Provenance: each value below was estimated by a machine-learned model emulating the named method, and none was calculated or measured. Some random noise has been added.

Question: For the Ir(111)/TiO₂(101) (rutile type) interface after the addition of N at 2/3 monolayer coverage (remark: not checked against measurements), what is the relaxed interfacial work of separation in estimated r2SCAN meta-GGA? Answer: 0.0 J/m^2.
Turning to the Bi(0001)-on-rock salt-structured MgO(001) interface carrying 1.3e15 atoms/cm² of S (remark: not checked against measurements), the estimated r2SCAN meta-GGA relaxed interfacial work of separation amounts to 0.3 J/m^2.
In this work, the work of separation after relaxation for K(110) deposited over an amount of C equivalent to 1.50 ML on tungsten carbide-structured MoC(10-11) (remark: not checked against measurements) at the estimated r2SCAN meta-GGA level is 0.9 J/m^2.
Note that the estimated r2SCAN+rVV10 work of adhesion (energy per area to part the interface into relaxed surfaces, leaving the impurity where the energy is lower) for a film of Al₃Sc(111) on SiC(11-20) (4H type) with 9.3e14 N atoms per square centimetre at the interface (remark: this method failed its lab check) is about 2.3 J/m^2.
Within estimated r2SCAN+rVV10, the relaxed separation work for Cu(111) on zircon-structured HfSiO₄(101) with B at 13.7 atoms per nm² where the two meet (remark: this method failed a lab check: a work of adhesion's change between two substrates) comes to 1.0 J/m^2.
